Crystal  Symmetry  Case  Functional  ΔE_f [eV]
CsLaSiTe4  P212121  neutral Cs vacancy, Cs-rich  ML-r2SCAN+rVV10  3.57